monoclinic MoO2(010)/cubic GaSb(100) interface
functional: ML-r2SCAN+rVV10 with HSE06 band edges
remark: this method failed a lab check
Ec − EF at the interface: 0.8 eV

hexagonal V2AlC(0001)/cubic YN(100) interface
functional: ML-r2SCAN+rVV10 with HSE06 band edges
remark: this method failed a lab check
Ec − EF at the interface: -0.2 eV

cubic MgAg(111)/trigonal Li2CeN2(0001) interface
functional: ML-r2SCAN+rVV10 with HSE06 band edges
remark: this method failed a lab check
Ec − EF at the interface: 1.1 eV

tetragonal NbP(001)/tetragonal MgF2(110) interface
functional: ML-r2SCAN+rVV10 with HSE06 band edges
remark: this method failed a lab check
Ec − EF at the interface: 2.4 eV

I41/amd Zr9S2(001) on P42/mnm FeF2(101)
functional: ML-r2SCAN+rVV10 with HSE06 band edges
remark: this method failed a lab check
Ec − EF at the interface: 1.9 eV

fcc Pb(110)/orthorhombic In4Se3(010) interface
functional: ML-r2SCAN+rVV10 with HSE06 band edges
remark: this method failed a lab check
Ec − EF at the interface: 0.1 eV

Fm-3m NbN(100) on R-3 Te4O9(0001)
functional: ML-r2SCAN+rVV10 with HSE06 band edges
remark: this method failed a lab check
Ec − EF at the interface: 0.5 eV

L12 ScRh3(110)/cubic PtS(110) interface
functional: ML-r2SCAN+rVV10 with HSE06 band edges
remark: this method failed a lab check
Ec − EF at the interface: 0.7 eV

Im-3m W(110) on P-3m1 CaZn2P2(10-11)
functional: ML-r2SCAN+rVV10 with HSE06 band edges
remark: this method failed a lab check
Ec − EF at the interface: 0.5 eV

fcc Al(100)/h-YInO3(11-20) interface
functional: ML-r2SCAN+rVV10 with HSE06 band edges
remark: this method failed a lab check
Ec − EF at the interface: 0.0 eV

Im-3m Ta(111) on Fm-3m KI(100)
functional: ML-r2SCAN+rVV10 with HSE06 band edges
remark: this method failed a lab check
Ec − EF at the interface: 1.0 eV

cubic LaRu2(111)/tetragonal InGaSb2(112) [zincblende (110)] interface, coincidence cell 3
functional: ML-r2SCAN+rVV10 with HSE06 band edges
remark: this method failed a lab check
Ec − EF at the interface: 0.1 eV